Neural-network predictions for real and hypothetical materials (not first-principles results):

Crystal	Functional	Free energy of solute segregation to grain boundaries [eV]
Ba-doped Ir at 600 K	ML-r²SCAN	-2.68